ML-r²SCAN+rVV10 predicts that ScSbO4 (P21/c) has a mean electron effective mass of 0.49 m_e.
ML-r²SCAN gives CsFePuS6 (P312) a mean electron effective mass of 12.1 m_e.
ML-r²SCAN+U gives CsMnFeF₆ (Imma) a mean electron effective mass of 6.8 m_e.
ML-r²SCAN predicts that BiSbTe₃ (P4mm) has a mean electron effective mass of 0.152 m_e.
ML-r²SCAN+U predicts that CaSm₂SrO₅ (Immm) has a mean electron effective mass of 0.70 m_e.
ML-r²SCAN gives HgLu(CO₃)₂ (P1̄) a mean electron effective mass of 1.76 m_e.
ML-r²SCAN+rVV10 predicts that Pb₂Sr₃O₂(BrO₃)₂(SeO₃)₂ (Cmc2₁) has a mean electron effective mass of 1.60 m_e.
ML-r²SCAN+U gives KTm₅O₁₃ (P2₁) a mean electron effective mass of 3.5 m_e.
ML-r²SCAN+rVV10 gives C₁₂H₁₃BrO₂ (C2) a mean electron effective mass of 5.8 m_e.
ML-r²SCAN+U predicts that Li₉Cu₄Ge₃F₂₄ (P1̄) has a mean electron effective mass of 13.6 m_e.
ML-r²SCAN+U predicts that PtCo2O4 (C2/c) has a mean electron effective mass of 1.87 m_e.
ML-r²SCAN+rVV10 gives LaMnSiO₅ (C2/c) a mean electron effective mass of 2.9 m_e.
ML-r²SCAN+rVV10 gives C2H2I4 (Pbca) a mean electron effective mass of 1.86 m_e.
ML-r²SCAN+rVV10 predicts that Nd₃ZnGaSe₇ (P6₃) has a mean electron effective mass of 0.77 m_e.
ML-r²SCAN+U gives Mg₂V₆Fe₂Bi₂O₂₃ (P3̄m1) a mean electron effective mass of 15.3 m_e.
ML-r²SCAN gives EuH₂P₂O₇ (C2/c) a mean electron effective mass of 0.50 m_e.
ML-r²SCAN gives Si₃GeTeAs₃Ir₂ (P2₁/c) a mean electron effective mass of 0.58 m_e.
ML-r²SCAN predicts that CuInP₂Te₆ (Fdd2) has a mean electron effective mass of 0.50 m_e.
ML-r²SCAN+rVV10 predicts that Ge₂H₆S (P4₃2₁2) has a mean electron effective mass of 0.89 m_e.
ML-r²SCAN+rVV10 gives C₁₈H₁₄F₄I₂N₄ (C2/m) a mean electron effective mass of 4.8 m_e.
ML-r²SCAN gives Rb2AgZn(SCN)5 (Pmn21) a mean electron effective mass of 2.17 m_e.
ML-r²SCAN+rVV10 predicts that Rb₂TcH₅C₅Cl₇ (Cm) has a mean electron effective mass of 15.3 m_e.
ML-r²SCAN gives CoUF₅ (C2/c) a mean electron effective mass of 14.2 m_e.
ML-r²SCAN+U predicts that CsBe₂VF₈ (R3̄) has a mean electron effective mass of 43 m_e.
ML-r²SCAN, without spin-orbit coupling, over all directions predicts that MgSc₂Cu₁₂O₁₂ (Pna2₁) has a mean electron effective mass of 3.0 m_e.
ML-r²SCAN, without spin-orbit coupling, over all directions gives Sr2YSbO6 (Fm-3m) a mean electron effective mass of 0.39 m_e.
ML-r²SCAN+rVV10 gives Li₂MnCdBr₆ (P3̄m1) a mean electron effective mass of 0.67 m_e.
ML-r²SCAN+U+rVV10 gives Pu₃TiAuF₁₅ (R3̄m) a mean electron effective mass of 22.8 m_e.
ML-r²SCAN+U predicts that Sr2YNiO6 (P21/c) has a mean electron effective mass of 2.35 m_e.
ML-r²SCAN+U predicts that La₁₁V₁₂O₃₆ (P1) has a mean electron effective mass of 6.5 m_e.
ML-r²SCAN gives Ba₄TiO₆ (R3̄c) a mean electron effective mass of 2.30 m_e.
ML-r²SCAN+rVV10 predicts that Sc₅AsS₆ (P1̄) has a mean electron effective mass of 0.46 m_e.